Estimates for ideal, clean interfaces

[ML-predicted r2SCAN+rVV10] Pm-3m TiRe(110) on Cmcm Ta3N5(001) (remark: this method failed a lab check: work of separation): interface separation energy = 3.52 J/m^2
[ML-predicted r2SCAN+rVV10] P63/mmc PdTe(0001) on Pm-3m TbHg(110): interface separation energy = 2.4 J/m^2